Estimates, from a fitted model

Columns: ML-estimated band-gap energy [eV]; ML-estimated dielectric constant ε_∞
Ga0.4In0.6LiTe2 is 1.8, 6.4
Ge₀.₁₅Ba₀.₉Se₀.₈₅S₀.₁ is 2.2, 5.3
Rb₃P₂H₇O₁₀ is 6.7, 2.2
Co₀.₉Zn₀.₁Al₄B₂O₁₀ is 4.3, 3.0
Ti₆Cs₂O₁₃ is 3.3, 4.6
TbIn₃Se₆ is 1.0, 9
Tb₄Si₃Se₁₂ is 1.9, 6.9
Gd₀.₉₆Y₀.₀₄H₃O₃ is 5.7, 3.4
Cs3Ba4Ta5Mo6O30 is 1.8, 4.8
NaDy₀.₇₅B₀.₂₅W₂O₈ is 4.2, 4.0
CeSbO₃ is 2.2, 4.6
SrZrO₀.₄₅Se₂.₅₅ is 1.5, 8
Ag₂SbS₂Se is 1.4, 9
Cs₀.₄Na₀.₆Cd₄Bi₅S₁₂ is 1.5, 9
MgEu₂Ge₂S₆O [P4̄2₁m] is 2.3, 4.6
AgBi₀.₈₅Sb₀.₁₅P₂Se₆ is 1.4, 10